1. Zr₂TaN₄ (Fd3̄m): ML-r2SCAN DOS(EF) 0.302 per eV per atom
2. BaGeS (P4/nmm): ML-r2SCAN+rVV10 DOS(EF) 0.242 per eV per atom